Estimates for ideal, clean interfaces

estimated r2SCAN+rVV10 gives the hexagonal Zr3Al3C5 (0001)/hexagonal LaGa2 (0001) interface an ideal work of separation (W_sep) of 2.38 J/m2. estimated r2SCAN+rVV10 predicts that P-6m2 NbN(10-12) on P63/mmc Hf(10-11) has an ideal work of separation (W_sep) of 4.92 J/m2. estimated r2SCAN+rVV10 predicts that R-3m HgIn(11-20) on Pnma Ir3Si4(100) has an ideal work of separation (W_sep) of 1.99 J/m2. estimated r2SCAN+rVV10 predicts that the orthorhombic HfSi2 (010)/orthorhombic LaAsTe (001) interface (remark: this method failed a lab check: work of separation) has an ideal work of separation (W_sep) of 1.57 J/m2.